At the ML model of a dielectric-dependent hybrid+SOC level, the YInO$_3$/SrZrO$_3$ interface, strained to La$_{0.5}$Bi$_{0.5}$Al$_{0.25}$Sc$_{0.75}$O$_3$ (001) (remark: this method failed a lab check) shows a valence band lineup (YInO$_3$ measured from SrZrO$_3$) of 0.73 eV.

According to an ML model of a dielectric-dependent hybrid+SOC, the AgNbO$_3$/K$_{0.5}$Ag$_{0.5}$Ta$_{0.25}$Sb$_{0.75}$O$_3$ interface, strained to BaTiO$_3$ (001) (remark: this method failed a lab check) has a valence band lineup (AgNbO$_3$ measured from K$_{0.5}$Ag$_{0.5}$Ta$_{0.25}$Sb$_{0.75}$O$_3$) of 0.69 eV.

At the ML model of a dielectric-dependent hybrid+SOC level, the KNbO$_3$/BiAlO$_3$ interface, strained to NdScO$_3$ (001) (remark: this method failed a lab check) shows a valence band lineup (KNbO$_3$ measured from BiAlO$_3$) of -0.34 eV.

At the ML model of a dielectric-dependent hybrid+SOC level, β-Al0.5Ga1.5O3/β-Al1.25In0.25Ga0.5O3 on β-Al0.25In0.25Ga1.5O3(010) (remark: this method failed a lab check) shows a valence band lineup (β-Al$_{0.5}$Ga$_{1.5}$O$_3$ measured from β-Al$_{1.25}$In$_{0.25}$Ga$_{0.5}$O$_3$) of 0.23 eV.

At the ML model of a dielectric-dependent hybrid+SOC level, the β-Al$_{0.75}$Ga$_{1.25}$O$_3$/β-Al$_{0.5}$In$_{0.5}$GaO$_3$ interface, strained to β-Al$_{1.25}$Ga$_{0.75}$O$_3$ (001) (remark: this method failed a lab check) shows a valence band lineup (β-Al$_{0.75}$Ga$_{1.25}$O$_3$ measured from β-Al$_{0.5}$In$_{0.5}$GaO$_3$) of -0.40 eV.

At the ML model of a dielectric-dependent hybrid+SOC level, the PbZr$_{0.75}$Ti$_{0.25}$O$_3$/PbSnO$_3$ interface, strained to La$_{0.5}$Y$_{0.5}$Ga$_{0.25}$Sc$_{0.75}$O$_3$ (001) (remark: this method failed a lab check) shows a valence band lineup (PbZr$_{0.75}$Ti$_{0.25}$O$_3$ measured from PbSnO$_3$) of 0.41 eV.

According to an ML model of a dielectric-dependent hybrid+SOC, the Sr$_{0.5}$Pb$_{0.5}$Zr$_{0.75}$Hf$_{0.25}$O$_3$/BaHf$_{0.25}$Sn$_{0.75}$O$_3$ interface, strained to SrHfO$_3$ (001) (remark: this method failed a lab check) has a valence band lineup (Sr$_{0.5}$Pb$_{0.5}$Zr$_{0.75}$Hf$_{0.25}$O$_3$ measured from BaHf$_{0.25}$Sn$_{0.75}$O$_3$) of 1.36 eV.

According to an ML model of a dielectric-dependent hybrid+SOC, the β-Al$_{1.25}$Ga$_{0.75}$O$_3$/β-Ga$_2$O$_3$ interface, strained to β-Al$_{0.75}$Ga$_{1.25}$O$_3$ ($\bar{2}$01) (remark: this method failed a lab check) has a valence band lineup (β-Al$_{1.25}$Ga$_{0.75}$O$_3$ measured from β-Ga$_2$O$_3$) of -0.31 eV.

According to an ML model of a dielectric-dependent hybrid+SOC, KTaO3/SrSnO3 on Sr0.5Ca0.5ZrO3(001) (remark: this method failed a lab check) has a valence band lineup (KTaO$_3$ measured from SrSnO$_3$) of 0.56 eV.

At the ML model of a dielectric-dependent hybrid+SOC level, β-Al0.5In0.5GaO3/β-Al0.75Ga1.25O3 on β-Al0.75Ga1.25O3(001) (remark: this method failed a lab check) shows a valence band lineup (β-Al$_{0.5}$In$_{0.5}$GaO$_3$ measured from β-Al$_{0.75}$Ga$_{1.25}$O$_3$) of 0.37 eV.

At the ML model of a dielectric-dependent hybrid+SOC level, the β-AlGaO$_3$/β-Al$_{1.5}$Ga$_{0.5}$O$_3$ interface, strained to β-Ga$_2$O$_3$ (010) (remark: this method failed a lab check) shows a valence band lineup (β-AlGaO$_3$ measured from β-Al$_{1.5}$Ga$_{0.5}$O$_3$) of 0.13 eV.

According to an ML model of a dielectric-dependent hybrid+SOC, PbHf0.75Sn0.25O3/KNbO3 on LaScO3(001) (remark: this method failed a lab check) has a valence band lineup (PbHf$_{0.75}$Sn$_{0.25}$O$_3$ measured from KNbO$_3$) of 0.52 eV.